A fitted model's guesses for known or invented materials

Q: What does ML-r2SCAN shifted to the HSE06 gap give for Li3V2AsO9 (P2_12_12_1, orthorhombic)?
A: The refractive index at long wavelengths is 1.9.